## Ni7IrZn4 [P-1], neutral iridium vacancy, under iridium-rich conditions
ML-r²SCAN results
formation energy E_f: 1.1 eV

## cobalt aluminide (110) on cadmium fluoride (111)
ML-r2SCAN+rVV10 with HSE06 band edges results
n-type Schottky barrier height: 0.2 eV

## K4YSb2AlO12 [P21/c]
ML-r2SCAN+rVV10 results
shear modulus of elasticity: 58 GPa

## Al0.3125Ga0.6875As0.5625P0.4375/GaAs1−xPx (x = 0.375) interface, coherently strained to (001)-oriented GaSb
ML-HSE06 + spin-orbit coupling results
remark: this method failed a lab check
barrier height for holes going from Al0.3125Ga0.6875As0.5625P0.4375 to GaAs0.625P0.375: -0.2 eV

## Cu2WO6 [P63/mcm], tungsten vacancy
ML-HSE results
remark: further charges may be stable
(+/0) CTL above the VBM: 0.9 eV

## spinel CdSc2Se4
ML-r2SCAN+rVV10 results
remark: without LO-TO splitting
top zone-centre optical mode: 295 cm⁻¹

## CsKBeBr4 [P1]
ML-r2SCAN+rVV10 results
effective mass of holes: 3.1 m₀

## InAs1−xPx (x = 0.8125)/indium phosphide interface, coherently strained to (001)-oriented In0.0625Al0.9375Sb
ML-HSE06 + spin-orbit coupling results
remark: this method failed a lab check
barrier height for holes going from InAs0.1875P0.8125 to InP: 0.0 eV

## amorphous Al63Zn37 oxide
ML-r2SCAN with HSE06's shift results
remark: a learned potential made the glass; this method failed a lab check
predicted Tauc optical gap: 3.9 eV

## Mg2SnNb2O8 [C2/c]
ML-r²SCAN results
effective mass of holes: 4 m₀

## osmium(0001) on sodium tantalate (120)
ML-r2SCAN+rVV10 with HSE06 band edges results
n-type Schottky barrier height: 0.7 eV

## Sc32O47S [C2]
ML-r2SCANh results
predicted bandgap: 4.5 eV

## amorphous C0.75H0.25 (2.775 g/cm3)
ML-r2SCAN+rVV10 results
remark: a learned potential made the glass
Young's modulus: 557 GPa

## amorphous Hf0.61Al0.39O0.9N0.6
ML-r2SCAN+rVV10 results
remark: a learned potential made the glass
energy of formation ΔEf: -2.7 eV per atom

## C16H14N6O [P-1], neutral oxygen vacancy, under oxygen-rich conditions
ML-r²SCAN results
formation energy E_f: 3.0 eV

## La2Sc2BeFe16Co [P4/mmm]
ML-r²SCAN results
ħω_p: 3.1 eV